Estimates, from a fitted model

Columns: ML-estimated band gap [eV]; ML-estimated atomic volume [Å³]; ML-estimated energy of formation [eV atom⁻¹]; ML-estimated thermal conductivity [W/(m K)]; ML-estimated Debye characteristic temperature [K]
H2O3 is 3.73 9.6 -0.22 2.88 302
Ga1.15Sb0.85S0.15 is 0.69 27 -0.28 5.3 262
Cs2Ga4GeTe5 is 1.34 34 -0.68 0.72 153
LiAuCl4 (lithium tetrachloroaurate) is 2.27 24 -0.9 1.17 149
Cs3As0.3Bi1.7Br9 is 2.51 38 -1.3 0.238 123
CdBi0.9Ir0.1ClO2 is 2.76 18.4 -1.3 1.22 208
Cu3NbS3.3Se0.7 (P-43m) is 2.44 20 -0.69 3.01 285
AsPPt0.7Pd0.3 is 0.37 16.7 -0.63 13.9 401
AsPNi (Pmn21) is 0.56 15.5 -0.35 8.0 424
FeO2C2S2 is 2.77 16.5 -0.64 3.33 281
holmium terbium iron oxide Ho0.5Tb0.5FeO3 is 1.90 11.4 -2.8 3.76 477
Sn0.59Sr0.41S is 1.78 26 -1.3 1.03 242
Sr3B2N4 is 3.49 16.4 -1.2 3.28 349
AsSe3Bi (P21/c) is 0.97 26 -0.22 0.60 172
ZnTeRu is 0.67 19.2 -0.30 10.2 271
potassium yttrium titanium oxide KYTiO4 is 3.97 13.7 -3.3 2.44 495
samarium oxide SmO4 is 2.71 13.2 -2.0 2.31 348
GeRbSb2Se7 is 1.59 30 -0.44 0.58 156
manganese silver samarium sulfide MnAg4Sm2S6 is 1.70 21 -1.1 0.54 218
CsLaGeSe4 is 2.54 32 -1.4 0.73 159
lithium silver oxide Li0.02Ag1.98O is 1.66 17.3 -0.13 2.36 139
Mg0.3Ni1.7SiO4 (Pnma) is 4.45 10.1 -2.2 4.30 639
AgO4SiB is 4.47 10.8 -2.3 3.22 492
lutetium iron mercury sulfide Lu6Fe3HgS13 is 1.54 22 -1.6 2.00 247
KAl2SbO6 is 4.91 12.9 -2.7 4.65 501
Te3InTl is 0.77 34 -0.29 0.445 137
O0.85S0.15 is 4.91 15.7 -0.32 2.12 187
cesium indium oxide Cs2In2O5 is 2.77 18.9 -1.6 1.89 225
Ca1.7Ba0.3FeOsO6 is 1.08 11.9 -2.3 3.19 473
Ag2Ge0.5Sn0.5S3 is 1.71 23 -0.31 0.274 202
BiSCl0.82Br0.18 is 1.86 26 -0.68 0.78 163
AsNa3S11Ta2 is 2.17 23 -0.9 1.09 219